Estimates from a network trained on simulations for known or invented materials (not simulated directly)

We ran ML-r2SCAN+rVV10 on ErLiRb<sub>2</sub>Cl<sub>6</sub> in Fm-3m and found that its effective mass (holes) is 1.80 m_0. When In<sub>3</sub>AgP<sub>2</sub>Se<sub>2</sub> in P-4m2 is calculated with ML-r2SCAN+rVV10, the effective mass (holes) is 0.71 m_0. When PdMnAsO<sub>6</sub> in C2/c is calculated with ML-r2SCAN+U, the effective mass (holes) is 2.49 m_0. We ran ML-r²SCAN on GaScO<sub>3</sub> in P2<sub>1</sub>/m and found that its effective mass (holes) is 2.84 m_0. When Li<sub>2</sub>Rb<sub>2</sub>CsI<sub>5</sub> in C2 is calculated with ML-r²SCAN, the effective mass (holes) is 3.01 m_0. We ran ML-r2SCAN+rVV10 on C<sub>6</sub>H<sub>6</sub>O<sub>2</sub>Te in P2<sub>1</sub>/c and found that its effective mass (holes) is 2.68 m_0. When CrMnK<sub>2</sub>Br<sub>6</sub> in I4/m is calculated with ML-r2SCAN+U+rVV10, the effective mass (holes) is 1.88 m_0. We ran ML-r²SCAN on InCd<sub>2</sub>LiSe<sub>4</sub> in Pmn2<sub>1</sub> and found that its effective mass (holes) is 0.97 m_0. When Zn<sub>6</sub>B<sub>2</sub>AsPO<sub>6</sub> in P-1 is calculated with ML-r²SCAN, the effective mass (holes) is 1.22 m_0. We ran ML-r2SCAN+rVV10 on Tl3Cu2AuBr6 in Cc and found that its effective mass (holes) is 4.4 m_0. We ran ML-r²SCAN on RaNa<sub>2</sub>O<sub>3</sub> in P-1 and found that its effective mass (holes) is 4.9 m_0. When Al<sub>2</sub>GeSiTe<sub>6</sub> in P-1 is calculated with ML-r2SCAN+rVV10, the effective mass (holes) is 0.87 m_0. When VTlRb<sub>2</sub>Cl<sub>6</sub> in C2/m is calculated with ML-r2SCAN+U, the effective mass (holes) is 4.6 m_0. When BeO<sub>2</sub>H<sub>2</sub> in P2<sub>1</sub>2<sub>1</sub>2<sub>1</sub> is calculated with ML-r²SCAN, the effective mass (holes) is 4.8 m_0. We ran ML-r2SCAN+rVV10 on Gd<sub>3</sub>LiNa<sub>2</sub>Cs<sub>6</sub>H<sub>12</sub>F<sub>6</sub> in P2<sub>1</sub>2<sub>1</sub>2<sub>1</sub> and found that its effective mass (holes) is 4.4 m_0. We ran ML-r2SCAN+rVV10 on Tl<sub>4</sub>Ti<sub>2</sub>Cl<sub>9</sub>F<sub>3</sub> in C2/m and found that its effective mass (holes) is 1.27 m_0. We ran ML-r2SCAN+U on Co<sub>10</sub>CdAlO<sub>16</sub> in R-3m and found that its effective mass (holes) is 6.3 m_0. We ran ML-r²SCAN on ZnAg<sub>2</sub>O<sub>4</sub> in I4<sub>1</sub>/a and found that its effective mass (holes) is 3.6 m_0. We ran ML-r2SCAN+rVV10 on CaSr<sub>2</sub>AsN in P4/mbm and found that its effective mass (holes) is 0.42 m_0. We ran ML-r2SCAN+rVV10 on Zn<sub>2</sub>CsCl<sub>3</sub> in Cmcm and found that its effective mass (holes) is 1.35 m_0. When BaNb2O6 in Fd-3m is calculated with ML-r²SCAN, the effective mass (holes) is 2.18 m_0. When Rb(HNO3)3(NO3) in P21/c is calculated with ML-r2SCAN+rVV10, the effective mass (holes) is 33 m_0. We ran ML-r²SCAN on VLiNaRbO<sub>4</sub> in P-1 and found that its effective mass (holes) is 9.9 m_0. When LaMnInSe3 in Cmcm is calculated with ML-r2SCAN+rVV10, the effective mass (holes) is 1.07 m_0. We ran ML-r2SCAN+rVV10 on In<sub>4</sub>Ge<sub>3</sub>O<sub>12</sub> in P-1 and found that its effective mass (holes) is 8.1 m_0. When RbK2PdF5 in P4/mbm is calculated with ML-r²SCAN, the effective mass (holes) is 36 m_0. We ran ML-r²SCAN on PaRaRbO<sub>4</sub> in I4mm and found that its effective mass (holes) is 1.93 m_0. We ran ML-r2SCAN+rVV10 on C<sub>19</sub>H<sub>11</sub>BrO<sub>3</sub> in P-1 and found that its effective mass (holes) is 7.7 m_0. We ran ML-HSE06 with spin-orbit coupling where it matters, averaged at 300 K, over all directions on Li6Te2S in I4/mmm and found that its average hole effective mass (HSE06) is 0.74 m_0. When ThNiS<sub>3</sub> in I4/m is calculated with ML-r²SCAN, the effective mass (holes) is 1.43 m_0. We ran ML-r2SCAN+rVV10 on CH3NdO7Te in P41 and found that its effective mass (holes) is 5.5 m_0. We ran ML-r²SCAN on TmTaIn2Te2O11 in C2 and found that its effective mass (holes) is 3.03 m_0.